Surrogate-model predictions for possibly hypothetical materials

Formula & Symmetry & Theory & Electronic permittivity \\
\hline
Fe$_{2}$Ba$_{2}$LiN$_{3}$ & C2/c, monoclinic & ML-HSE & 7.19 \\